Estimates for ideal, clean interfaces

## film of triclinic Ca2V2O7 (001) on cubic C (111)
ML-r2SCAN+rVV10 results
work of separation: 1.8 J/m²

## film of B1 ThSe (100) on delafossite PtCoO2 (0001)
ML-r2SCAN+rVV10 results
work of separation: 4.8 J/m²

## film of tetragonal CuInS2 (101) on tetragonal Sr2ZnN2 (110)
ML-r2SCAN+rVV10 results
work of separation: 1.4 J/m²

## R-3m PtTe(0001) on R-3m RbYS2(11-20)
ML-r2SCAN+rVV10 results
remark: this method failed a lab check: work of separation
work of separation: 0.4 J/m²

## film of tetragonal TiAl (110) on orthorhombic TiGe2 (111)
ML-r2SCAN+rVV10 results
work of separation: 2.7 J/m²

## film of hexagonal Dy (10-10) on tetragonal Hf2Ge (112)
ML-r2SCAN+rVV10 results
work of separation: 2.8 J/m²

## film of orthorhombic PtGe (001) on cubic LiCl (100)
ML-r2SCAN+rVV10 results
remark: this method failed a lab check: work of separation
work of separation: 0.3 J/m²

## film of monoclinic ZrSe3 (001) on tetragonal Ba4Sb2O (101)
ML-r2SCAN+rVV10 results
work of separation: 0.7 J/m²

## I41/amd Sn(110) on Im-3m Cs(110)
ML-r2SCAN+rVV10 results
work of separation: 0.8 J/m²

## film of tetragonal Ir3Si (110) on hexagonal ZnS (10-10) [4H polytype]
ML-r2SCAN+rVV10 results
remark: this method failed a lab check: work of separation
work of separation: 2.3 J/m²

## film of orthorhombic Ag3Sn (100) on orthorhombic Na2PtO2 (011)
ML-r2SCAN+rVV10 results
remark: this method failed a lab check: work of separation
work of separation: 0.7 J/m²

## film of H-phase Ti2AlN (0001) on A15 Nb3Au (110)
ML-r2SCAN+rVV10 results
work of separation: 4.5 J/m²

## film of cubic HfW2 (111) on tetragonal Zr2Ni (110)
ML-r2SCAN+rVV10 results
work of separation: 5.8 J/m²

## I-42m Ag2BaGeS4(110) on Fm-3m Na2S(111)
ML-r2SCAN+rVV10 results
work of separation: 0.7 J/m²

## film of cubic TiRu (111) on orthorhombic BiVO4 (010)
ML-r2SCAN+rVV10 results
remark: this method failed a lab check: work of separation
work of separation: 2.5 J/m²

## Si-terminated La2SiO5 (010) covered by Cu3Au (111)
ML-r2SCAN+rVV10 results
remark: this method failed a lab check: a work of adhesion's change between two substrates
work of separation: 0.8 J/m²

## film of orthorhombic BiTi8O7 (010) on tetragonal ZnGa2S4 (100)
ML-r2SCAN+rVV10 results
remark: this method failed a lab check: work of separation
work of separation: 0.8 J/m²

## MoC (10−11) covered by Ce (001)
ML-r2SCAN+rVV10 results
remark: this method has passed no lab check, and failed one on pairs that react
work of separation: 3.5 J/m²

## film of L12 NbRh3 (100) on tetragonal SrWO4 (001)
ML-r2SCAN+rVV10 results
remark: this method failed a lab check: work of separation
work of separation: 1.8 J/m²

## Pn-3m Cu2O(110) on Pm-3m Sr3BiN(110)
ML-r2SCAN+rVV10 results
work of separation: 2.2 J/m²

## film of orthorhombic Ba2In2O5 (100) on hexagonal InGaO3 (11-20)
ML-r2SCAN+rVV10 results
work of separation: 2.4 J/m²

## P6/mmm SrPd5(0001) on P63/mmc Ti(10-10)
ML-r2SCAN+rVV10 results
work of separation: 5.2 J/m²

## film of tetragonal BiOF (001) on trigonal AgScSe2 (10-14)
ML-r2SCAN+rVV10 results
work of separation: 0.6 J/m²

## film of orthorhombic NiSi (111) on cubic RuAl (100)
ML-r2SCAN+rVV10 results
work of separation: 6.1 J/m²